1. barium germanate [C2/c, No. 15], N at the Ge position: ML-r2SCAN with HSE06 band edges (remark: further charges may be stable) (+/0) defect level above the top of the valence band 2.18 eV
2. R-3 BiI3(0001) on R-3m KLuS2(10-14), fit 2: ML-r2SCAN+rVV10 with HSE06 band edges valence band step from KLuS2 to BiI3 -1.35 eV
3. Zr3Fe–HfO2 interface: ML-r2SCAN (remark: a learned potential made the glass) unrelaxed work of separation 3.47 J m⁻²
4. Au8AlSn2 intermetallic [C2/m, No. 12]: ML-r2SCAN shear modulus 16.5 GPa
5. amorphous La48Ge16Te36: ML-r2SCAN+rVV10 (remark: a learned potential made the glass) energy of formation from the elements -1.22 eV/atom
6. Sr3Ga2MoO9 [P-3m1]: ML-r2SCAN+U shear modulus 92 GPa
7. NbVMgGa5 intermetallic [P4/mbm, No. 127], (1 1 0)-oriented surface: ML-r2SCAN E_ads(N) from r2SCAN -1.23 eV
8. Sr3CrSn2O9 (strontium chromium tin oxide) [C2/m, No. 12]: ML-r2SCAN+U heat of formation -2.58 eV/atom
9. Bi3O4F [P4/mmm, No. 123]: ML-r2SCAN bulk modulus B0 63 GPa
10. KNiF3 (100) (Pm-3m)/Ge3N4 (10-10) (P31c), lattice match 2: ML-r2SCAN+rVV10 with HSE06 band edges valence band step from Ge3N4 to KNiF3 -1.73 eV
11. Zr7SnPbC6 (zirconium tin lead carbide) [R3m, No. 160]: ML-PBEsol + SOC bulk resistivity at room temperature 20.2 μΩ cm
12. La3Bi5Tc8O40 (lanthanum bismuth technetium oxide) [P1, No. 1]: ML-r2SCAN CBM effective mass 8.3 m_e